Surrogate-model predictions

At the ML-predicted r2SCAN+rVV10 level, In(101) on PbO(001) (litharge structure) (remark: this method failed a lab check: a work of adhesion's change between two substrates) shows an ideal work of separation of 0.4 J m⁻².
At the ML-predicted r2SCAN+rVV10 level, the Zr(0001)/Ta2O5(110) interface (remark: this method failed a lab check: a work of adhesion's change between two substrates) shows an ideal work of separation of 2.5 J m⁻².
At the ML-predicted r2SCAN+rVV10 level, a film of TaB2(10-11) on Nb3Pt(110) shows an ideal work of separation of 4.3 J m⁻².
According to ML-predicted r2SCAN+rVV10, a film of Cu(111) on Xe(100) (remark: this method failed a lab check: work of separation) has an ideal work of separation of 0.3 J m⁻².